Estimates, from a fitted model

Columns: ML-estimated bulk modulus [gigapascals]; ML-estimated thermal conductivity [W m⁻¹ K⁻¹]; ML-estimated Debye temperature θ_D [K]; ML-estimated volume per atom V₀ [Å³]; ML-estimated heat of formation [eV/atom]
Sb2W 128, 10.0, 283, 21.6, 0.06
Mo3Cu2N 269, 12.7, 431, 12.54, -0.12
ZnSiSb2 59, 12.8, 280, 27.0, -0.06
Na2BaW2O8 49.8, 1.60, 292, 14.95, -2.52
Zr9YbO4 143, 5.4, 329, 17.10, -1.80
Ca4Nb0.2Ta1.8O9 124, 2.85, 470, 13.01, -3.35
Rb1.85Cd0.15Mn2O7 22.4, 1.33, 212, 17.25, -1.54
Pd2MgPb 101, 38.3, 191, 17.34, -0.54
BaP2Se2O12 46.1, 1.97, 367, 13.79, -1.89
Ir0.2Ru0.8 321, 86, 497, 13.65, -0.01